Estimates for ideal, clean interfaces

I4/mmm TiAl3(001) on P63mc MgTe(11-20) / surrogate r2SCAN+rVV10 (remark: this method failed a lab check: work of separation) / work of separation 1.21 J m⁻²
Pm-3m ZrIr3(110) on F-43m CdTe(110) / surrogate r2SCAN+rVV10 (remark: this method failed a lab check: work of separation) / work of separation 2 J m⁻²
hexagonal NbAu₂(101̄0)/rhombohedral La₄Ti₃O₁₂(011̄2) interface / surrogate r2SCAN+rVV10 (remark: this method failed a lab check: work of separation) / work of separation 2.19 J m⁻²
orthorhombic Y₃Ge₄(001)/monoclinic Ga₂Se₃(010) interface / surrogate r2SCAN+rVV10 (remark: this method failed a lab check: work of separation) / work of separation 1.63 J m⁻²
orthorhombic PbO(100)/rhombohedral Sb₂TeSe₂(0001) interface / surrogate r2SCAN+rVV10 / work of separation 0.31 J m⁻²
Fd-3m C(111) on P63/mmc MoTe2(0001) / surrogate r2SCAN+rVV10 / work of separation 1.03 J m⁻²
Pt(111) deposited on C54-type TiSi₂(010) / surrogate r2SCAN+rVV10 (remark: this method has passed no lab check, and failed one on pairs that react) / work of separation 4.19 J m⁻²
P-3m1 SiTe2(0001) on R-3m Al4C3(0001) / surrogate r2SCAN+rVV10 (remark: this method failed a lab check: work of separation) / work of separation 0.48 J m⁻²
TaN(101̄0) [P6̄2m]/tetragonal ZrO₂(100) interface / surrogate r2SCAN+rVV10 (remark: this method failed a lab check: work of separation) / work of separation 3.35 J m⁻²
Cmcm YGe3(010) on Pa-3 PtP2(100) / surrogate r2SCAN+rVV10 (remark: this method failed a lab check: work of separation) / work of separation 2.9 J m⁻²
bcc Nb(100)/defect chalcopyrite ZnAl₂Te₄(100) interface / surrogate r2SCAN+rVV10 (remark: this method failed a lab check: work of separation) / work of separation 2.13 J m⁻²
Pmc21 InGaN2(010) [wurtzite (10-10)] on Pnma Cs2S(001) / surrogate r2SCAN+rVV10 / work of separation 0.84 J m⁻²
hexagonal ZrNi₃(0001)/cubic TiRu(111) interface / surrogate r2SCAN+rVV10 / work of separation 4.01 J m⁻²
fcc Al(100)/β-ThCl₄(101) interface / surrogate r2SCAN+rVV10 (remark: this method failed a lab check: work of separation) / work of separation 0.21 J m⁻²
hexagonal TaB₂(0001)/kagome CoSn(202̄1) interface / surrogate r2SCAN+rVV10 / work of separation 4.04 J m⁻²
cubic Ca(111)/hexagonal InGaO₃(101̄2) interface / surrogate r2SCAN+rVV10 (remark: this method failed a lab check: work of separation) / work of separation 3.33 J m⁻²